Estimates, from a fitted model

compound | ML-estimated stiffness coefficient C11 [GPa]
CaCo is 62
Bi₇Ti₃ is 110
Cu₆MnTa₃Te₉ is 67
La2MnGa6 is 130
Se0.98Pt0.02 is 20
CsNa2H3 is 32
Co₃Ge is 280
CoAlNb is 280
Pd₀.₄Pt₀.₆ is 320
W₀.₉₆Ni₀.₀₄ is 490
Ni₀.₁Re₀.₉ is 571
Cs₂SCl₀.₃Br₅.₇ is 18
Ti₀.₈B₁.₉₇Ir₀.₂ is 592
Mn₂.₄₃Ni₀.₄₇Ca₀.₀₇₃₂Sr₀.₀₄₆₈Al₁.₉₈Ge₃O₁₂ is 290
Ce2Se2O7 is 130
Cu₂Zr is 180
V₀.₀₆Ni₀.₉₄ is 270
Rh₀.₃W₀.₇ is 500
NiSr₃RbI₃F₆ is 68
Cd₀.₉₅Zn₀.₀₅O is 210
Y₀.₇Sc₀.₃N is 350
Ge₃CdI₆Cl₂ is 29
Al₀.₉₆In₀.₀₄N is 370
SiAu is 150
CdLuCsBr₆ is 28
SeF₆ is 9
ZnYO₃ (No. 185) is 220
Zr₃Ge is 200
Ta0.096Mo0.904 is 470
NiPdMn (No. 225) is 180
AlB₂Se₅ is 56
HfTe₂O₈ is 270